A fitted model's guesses for known or invented materials:

Task: estimate the ML-r²SCAN result for Er(SO4)(OH) (P2_1/c, No. 14).
Answer: Debye temperature θ_D from the average phonon frequency 1227 K

Task: estimate the ML-r²SCAN result for Ba2Sb5O9 (P4/mmm).
Answer: Debye temperature θ_D from the average phonon frequency 506 K

Task: estimate the ML-r²SCAN+rVV10 result for La2NiBi2 (Cmc2_1, No. 36).
Answer: Debye temperature θ_D from the average phonon frequency 182 K

Task: estimate the ML-r²SCAN result for Mo3Sn2N (P4_132, No. 213).
Answer: Debye temperature θ_D from the average phonon frequency 399 K

Task: estimate the ML-r²SCAN result for Li2YWO4(PO4) (Ibca).
Answer: Debye temperature θ_D from the average phonon frequency 827 K

Task: estimate the ML-r²SCAN result for Sr4Ta2WO12 (R3m, No. 160).
Answer: Debye temperature θ_D from the average phonon frequency 621 K

Q: What does ML-r²SCAN+rVV10 give for ordered CdTe0.8Se0.2 (R3m, No. 160)?
A: The Debye temperature θ_D from the average phonon frequency is 199 K.

Q: What does ML-r²SCAN give for ScIr4Pd (Fd-3m, No. 227)?
A: The Debye temperature θ_D from the average phonon frequency is 263 K.

Task: estimate the ML-r²SCAN+rVV10 result for MgSb2F12 (magnesium hexafluoroantimonate) (P-1, No. 2).
Answer: Debye temperature θ_D from the average phonon frequency 616 K

Task: estimate the ML-r²SCAN+rVV10 result for KNbSe2 (R3m, No. 160).
Answer: Debye temperature θ_D from the average phonon frequency 322 K

Q: What does ML-r²SCAN give for BaMnSc2S5 (Cmc2_1, No. 36)?
A: The Debye temperature θ_D from the average phonon frequency is 380 K.

Task: estimate the ML-r²SCAN result for Ba4La2YInTe8 (P2_1, No. 4).
Answer: Debye temperature θ_D from the average phonon frequency 161 K

Task: estimate the ML-r²SCAN+rVV10 result for HgB3AsH4Cl2 (P-1, No. 2).
Answer: Debye temperature θ_D from the average phonon frequency 1463 K

Q: What does ML-r²SCAN give for Y2AlAu3O6 (I4/mmm)?
A: The Debye temperature θ_D from the average phonon frequency is 594 K.

Task: estimate the ML-r²SCAN+U result for Li2GeO2 (P-3m1, No. 164).
Answer: Debye temperature θ_D from the average phonon frequency 683 K

Q: What does ML-r²SCAN give for Y2CuCaAs2O2 (P-4m2, No. 115)?
A: The Debye temperature θ_D from the average phonon frequency is 424 K.

Q: What does ML-r²SCAN give for Rb2BeH4 (Pnma)?
A: The Debye temperature θ_D from the average phonon frequency is 1210 K.

Q: What does ML-r²SCAN+rVV10 give for ordered ZnTe0.75Se0.25 (Pmm2, No. 25)?
A: The Debye temperature θ_D from the average phonon frequency is 258 K.

Task: estimate the ML-r²SCAN result for BaZnNb2O7 (Immm).
Answer: Debye temperature θ_D from the average phonon frequency 631 K

Q: What does ML-r²SCAN give for Mg2Ag5Al3 (C2/m, No. 12)?
A: The Debye temperature θ_D from the average phonon frequency is 301 K.

Q: What does ML-r²SCAN give for CaZn2As2 (Pnma)?
A: The Debye temperature θ_D from the average phonon frequency is 281 K.

Q: What does ML-r²SCAN give for MnZrTe3 (C2/m, No. 12)?
A: The Debye temperature θ_D from the average phonon frequency is 210 K.

Task: estimate the ML-r²SCAN result for NaLuSe2 (R-3m).
Answer: Debye temperature θ_D from the average phonon frequency 251 K

Task: estimate the ML-r²SCAN result for CuTa(PO4)2 (P2_1/m, No. 11).
Answer: Debye temperature θ_D from the average phonon frequency 918 K

Task: estimate the ML-r²SCAN result for BaInAlO4 (C2, No. 5).
Answer: Debye temperature θ_D from the average phonon frequency 660 K

Task: estimate the ML-r²SCAN result for LaB12 (lanthanum dodecaboride) (Fm-3m, No. 225).
Answer: Debye temperature θ_D from the average phonon frequency 1172 K

Task: estimate the ML-r²SCAN+U result for K2Na2NbW3O12 (Pmm2, No. 25).
Answer: Debye temperature θ_D from the average phonon frequency 640 K

Q: What does ML-r²SCAN give for Sr2ZrTiO6 (P2_1/c, No. 14)?
A: The Debye temperature θ_D from the average phonon frequency is 590 K.

Q: What does ML-r²SCAN give for ordered Mg0.5Zn0.5O (I-42d, No. 122)?
A: The Debye temperature θ_D from the average phonon frequency is 696 K.

Task: estimate the ML-r²SCAN+rVV10 result for ordered Cd0.5Zn0.5S (P-4m2, No. 115).
Answer: Debye temperature θ_D from the average phonon frequency 371 K

Q: What does ML-r²SCAN give for CaO2 (calcium peroxide) (Cmce, No. 64)?
A: The Debye temperature θ_D from the average phonon frequency is 646 K.

Task: estimate the ML-r²SCAN+U result for CuGa5O8 (F-43m, No. 216).
Answer: Debye temperature θ_D from the average phonon frequency 685 K